Estimates, from a fitted model

Keep in mind that the ML-estimated refractive index of CoReO3 is 2.52.